Estimates only: a machine-learned model predicted what each named method would give, and no value below is a calculation or measurement. Some random noise has been added.

The interfacial segregation energy for molybdenum at an interstitial site at the junction of ScRh (relaxed from COD 2310892) and SiGe(110) (remark: an idealized interface), according to ML-estimated DFT (r2SCAN), is -1.4 eV.
Density functional theory with ML-estimated DFT (r2SCAN) puts the segregation energy (final minus initial energy as the dopant leaves the semiconductor interior for the best interface site) for an extra palladium atom between lattice sites at the interface of Rh2Ge on Si(001) (remark: an idealized interface) at -1.6 eV.
[ML-estimated DFT (r2SCAN)] The interface segregation energy (lowest-energy interface site minus semiconductor bulk site) for one zinc atom in place of a host Ge atom at the Ge(110) face beneath a layer of NiSi2 (remark: an idealized interface) is -0.9 eV.
In the case of the zinc interstitial at the boundary between SiGe(001) and a film of VIr (remark: an idealized interface), the dopant segregation energy (positive if the dopant prefers the semiconductor interior to every interface site) from ML-estimated DFT (r2SCAN) is -2.41 eV.
Property: interfacial segregation energy (energy at the preferred interface site, taking the semiconductor interior as zero); system: interstitial vanadium placed at the HfSn-on-Si(001) interface (remark: an idealized interface); ML-estimated DFT (r2SCAN) value: -2.5 eV.
ML-estimated DFT (r2SCAN) puts the segregation energy (negative when the best interface site is more stable than a site inside the semiconductor) for sulfur substituting for Si at the boundary between Si(110) and a film of Ti3Pd5 (relaxed from COD 1522190) (remark: an idealized interface) at -1.6 eV.
